These calculated values have been blurred a little, so none is exact

compound & space group & system & theory & remark & result \\
\hline
cubic boron nitride & - & carbon dopant on a nitrogen site next to a missing boron atom & approximate hybrid DFT (HSE06) & C_N–v_B(-3) may not be converged; C_N–v_B can rearrange into a lower defect & charge-state transition level (-2/-3) referenced to the VBM 4.75 eV \\
diamond-cubic germanium & - & substitutional gallium impurity next to a substitutional silicon impurity & approximate hybrid DFT (HSE06) & - & association energy (isolated defects minus complex) for neutral defects -0.93 eV \\
β-gallium oxide & C2/m, monoclinic & sulfur dopant on an oxygen site next to a titanium dopant on a gallium site & approximate hybrid DFT (HSE06) & - & association energy (isolated defects minus complex) for neutral defects 0.19 eV \\
ordered Hf$_{0.5}$Zr$_{0.5}$O$_{2}$ & Pc, monoclinic & hafnium–oxygen divacancy, ordered arrangement of the alloy atoms & approximate hybrid DFT (HSE06) & the host may rearrange around v_Hf–v_O(0); v_Hf can rearrange into a lower defect & association energy (isolated defects minus complex) for ($\mathrm{v_{Hf}}$-$\mathrm{v_{O}}$)$^{×}$ from $\mathrm{v_{Hf}}$′′ + $\mathrm{v_{O}}^{••}$ 1.7 eV \\
monoclinic HfO2 & P21/c & Nb on Hf's site next to Si on Hf's site & approximate hybrid DFT (HSE06) & - & charge-state transition level (+2/+1) under the CBM 5 eV \\
zincblende zinc sulfide & F$\bar{4}$3m, cubic & aluminum dopant on a zinc site next to an aluminum dopant on a zinc site & approximate hybrid DFT (HSE06) & - & association energy (isolated defects minus complex) for Fermi energy at the valence band edge -0.46 eV \\
4H-SiC & P63mc & vacancy of Si next to interstitial O & approximate hybrid DFT (HSE06) & v_Si–O_i(0) can rearrange into a lower defect; v_Si–O_i can rearrange into a lower defect; v_Si can rearrange into a lower defect & association energy (isolated defects minus complex) for neutral defects 3.84 eV \\
hexagonal La2O3 & P-3m1 & Al on La's site next to F on O's site & approximate hybrid DFT (HSE06) & - & association energy (isolated defects minus complex) for ($\mathrm{Al_{La}}$-$\mathrm{F_{O}}$)$^{•}$ from $\mathrm{Al_{La}}^{×}$ + $\mathrm{F_{O}}^{•}$ 0.18 eV \\